glassy Zr0.6Hf0.23La0.17O1.92 was studied in ML-r²SCAN+rVV10 (remark: a learned potential made the glass), where its per-atom formation energy equals -3.72 eV per atom.
Within ML-r²SCAN+rVV10, glassy Al0.62Ta0.38O1.88 (remark: a learned potential made the glass) is found to have a per-atom formation energy of -3.12 eV per atom.